Properties predicted by machine learning for possibly hypothetical materials (not calculations)

When the (210) surface of RuZn6 (Pm-3) is calculated with ML-DFT-r2SCAN, the work function Φ is 4.27 eV.

We ran ML-DFT-r2SCAN on the (001) surface of NbZn4Si4IrW2 (C2/m) and found that its work function Φ is 4.45 eV.

We ran ML-DFT-r2SCAN on the (11-1) surface of Dy2PdZn16 (Pc) and found that its work function Φ is 4.09 eV.

We ran ML-DFT-r2SCAN on the (112) surface plane of TiInC (Pnma) and found that its work function Φ is 3.93 eV.

We ran ML-DFT-r2SCAN on the (10-12) surface plane of Co4C (P-3m1) and found that its work function Φ is 4.56 eV.

When the (102) surface plane of Rh2PdAl3 (P4/mmm) is calculated with ML-DFT-r2SCAN, the work function Φ is 4.70 eV.

When the (20-23) surface plane of Hf4NbN5 (P6_3/mmc) is calculated with ML-DFT-r2SCAN, the work function Φ is 3.29 eV.

When the (101) surface plane of EuPdMg (Pnma) is calculated with ML-DFT-r2SCAN, the work function Φ is 2.66 eV.

We ran ML-DFT-r2SCAN on the (001) surface plane of Ta5Mo11 (P4/mmm) and found that its work function Φ is 3.77 eV.

When the (010) surface plane of Cu3Sb2As4Se2O (Cm) is calculated with ML-r2SCAN+rVV10, the work function Φ is 5.02 eV.

When the (100) surface plane of TiV4Mo (P2_1/m) is calculated with ML-r2SCAN+rVV10, the work function Φ is 3.77 eV.

When the (11-3) surface plane of SrScTi2N4 (C2/m) is calculated with ML-DFT-r2SCAN, the work function Φ is 2.10 eV.